Estimates, from a fitted model

# ML-estimated formation enthalpy per atom [eV per atom]; ML-estimated temperature of fusion [K]
MnSi3C2: -0.12, 1721
Lu$_{2}$MoF$_{12}$: -3.42, 790
FeC: 0.08, 1736
Gd$_{2}$Nb$_{2}$O$_{7}$Cl$_{2}$: -3.16, 1791
Mg$_{21}$Re$_{25}$: 0.06, 1803
CeC: -0.47, 2133
NaYCl$_{4}$: -2.44, 836
K$_{3}$Rb$_{8}$Nd$_{3}$ZrCl$_{24}$: -2.38, 1005
ZrAu$_{2}$ [#139]: -0.61, 1912
TaTe: -0.32, 1895
Mo$_{2.5}$Pt$_{1.5}$: -0.25, 2111
Ag$_{11}$La: -0.09, 1166
ZrNi$_{6}$O$_{8}$: -1.71, 2030
NaAgTe: -0.60, 1060
Sb$_{4}$S$_{3}$ [#166]: -0.21, 870
Ca$_{5}$In: -0.25, 1005
La$_{4.98}$Pr$_{0.02}$Si$_{4}$: -0.76, 1628
CdGa$_{2}$: 0.00, 452
ScTaO$_{4}$: -3.52, 2316
Li$_{2}$HfO$_{3}$: -3.09, 2058
HgBiI$_{2}$Cl$_{3}$: -0.69, 568
Mg$_{4}$ScBr$_{3}$N$_{2}$Cl$_{2}$: -1.78, 1191
NdGa$_{3}$: -0.60, 1346
PtSb$_{1.8}$Bi$_{0.2}$: -0.53, 1397